Machine-learning estimates, not calculations

ML-HSE06 run on HfO2 (Pca21), C migration by the vacancy mechanism, polar orthorhombic, on O's site, paired with a vacancy of O, charge +2 finished: migration barrier = 1.52 eV